Rough figures, taken from calculations and perturbed at random

According to approximate r2SCAN, the interstitial Mo atom in charge state +2 in bulk hexagonal BN (unpaired electrons: 2) has a migration barrier (within the (0 0 1) plane) of 2.07 eV. At the approximate HSE06 level, interstitial C in the +4 charge state in SrTiO3 (space group I4/mcm) (tetragonal) shows a migration enthalpy (in all three dimensions) of 2.17 eV. According to approximate r2SCAN, He_int(0) in ZnO (wurtzite) has a kinetic barrier to long-range diffusion (along [0 0 1]) of 0.38 eV. At the approximate HSE06 level, Si migration by the interstitial mechanism in GeO2 (space group P42/mnm) (rutile, charge +4) shows an activation energy for migration (along [0 0 1]) of 0.94 eV. According to approximate r2SCAN, Cr migration by the interstitial mechanism in SiC (space group F-43m) (3C, charge +1, unpaired electrons: 5) has an activation energy for migration (in all three dimensions) of 2.66 eV. According to approximate r2SCAN, Ca atom at an interstitial site in charge state +2 in anatase TiO2 has a diffusion barrier (in all three dimensions) of 0.99 eV. At the approximate r2SCAN level, the Cr interstitial, q = +3 in θ-Al2O3 (unpaired electrons: 3) (remark: r2SCAN's barrier changed by +0.47 eV from the smaller supercell to the larger, so it may not be converged in the cell's size; In r2SCAN a form with the displaced host atom further from the guest, or the host further rearranged, lies up to 0.2 eV below the lowest compact form) shows a migration barrier (along [0 1 0]) of 1.56 eV. At the approximate r2SCAN level, Li migration by the vacancy mechanism in ZnTe (space group F-43m) (zinc-blende, on Zn's site, paired with a vacancy of Zn, charge -3) (remark: The guest and the vacancy have formal charges of one sign, so they may repel, and be kept together only by the definition) shows a rate-limiting migration barrier (in all three dimensions) of 1.12 eV. According to approximate HSE06, Be_Zn bound to a nearest-neighbour Zn vacancy with charge -2 in zinc-blende ZnSe has a kinetic barrier to long-range diffusion (in all three dimensions) of 2.17 eV. At the approximate HSE06 level, S interstitial with charge 0 in CdTe (zinc-blende) (remark: The final single points moved r2SCAN's barrier by +0.14 eV, so it depends on the k-points, or on which electronic state a run finds) shows a migration barrier (in all three dimensions) of 0.36 eV. At the approximate r2SCAN level, Ga_Ca with a neighbouring V_Ca in the -1 charge state in CaF2 (space group Fm-3m) (fluorite-type) shows a hopping barrier for long-range diffusion (in all three dimensions) of 1.79 eV. According to approximate r2SCAN, vacancy-assisted Y on Al sites (with V_Al) with charge -3 in AlN (wurtzite) has a migration barrier (within the (0 0 1) plane) of 2.7 eV.